# Surrogate-model predictions for real and hypothetical materials

Crystal & Symmetry & Case & Functional & κ_lat without phonon-isotope scattering [W/(m·K)] \\
\hline
Nb₂Ru₃Ge₂ & R3m, no. 160 & temp. 300 K & ML-r²SCAN & 14.7 \\